compound & symmetry & functional & hole eff. mass [m0] \\
\hline
Rb4Ta2S11 & Pca21 & ML-r2SCAN+rVV10 & 9 \\